Task: estimate the ML-r2SCAN result for layered perovskite La2Na2Ti3O10.
Answer: electron effective mass 0.62 mₑ

Task: estimate the ML model of a dielectric-dependent hybrid + spin-orbit coupling result for the β-Al1.25In0.5Ga0.25O3–β-AlInxGa1−xO3 (x = 0.5) heterointerface, pseudomorphic on β-Al0.25Ga1.75O3(010) (remark: this method failed a lab check).
Answer: conduction-band offset (β-AlIn0.5Ga0.5O3 minus β-Al1.25In0.5Ga0.25O3) -0.38 eV

Task: estimate the ML-r²SCAN+rVV10 result for Os28H26Cl6N4W (P-1).
Answer: effective hole mass 4.9 mₑ

Task: estimate the ML-HSE06 + spin-orbit coupling result for the Al0.125Ga0.875As0.4375P0.5625–AlxGa1−xAs (x = 0.8125) heterointerface, pseudomorphic on InP(001) (remark: this method failed a lab check).
Answer: conduction-band offset (Al0.8125Ga0.1875As minus Al0.125Ga0.875As0.4375P0.5625) 0.17 eV

Q: What does ML-HSE06 give for KSr2EuP3Se10 (P2_1/m)?
A: The predicted VBM–CBM gap is 1.83 eV.

Task: estimate the ML-r2SCAN result for Mg2CaTeO6 (R3).
Answer: ε_inf 3.25

Q: What does ML-r2SCAN give for LuSc3O6 (Ia-3)?
A: The electron effective mass is 1.02 mₑ.

Task: estimate the ML-r²SCAN+rVV10 result for MgIrV (I4/m).
Answer: bulk modulus B_0 142 GPa

Task: estimate the ML-r²SCAN with HSE06 band edges result for Zr on Na's site in NaZr2(AsO4)3 (R-3c) (in the growth that favours it most) (remark: further charges may be stable).
Answer: defect formation energy with E_F halfway between the VBM and CBM 3.72 eV

Q: What does ML-r²SCAN+rVV10 give for Pt3Sn(111) bonded to Al-terminated 211 MAX-structured Nb2AlC(0001) (remark: this method failed a lab check)?
A: The interface separation energy is 3.88 J/m2.

Task: estimate the ML-DD-RSH-CAM result for copper-site chromium (Cr(Cu)) in Cu2GeO4 (P2_1/c) (remark: further charges may be stable).
Answer: ε(+/0) − E_v 3.28 eV

Task: estimate the ML-r2SCAN result for CdS(000-1) contacted by RhO2.
Answer: interfacial energy per unit area (γ_int) -0.10 J/m2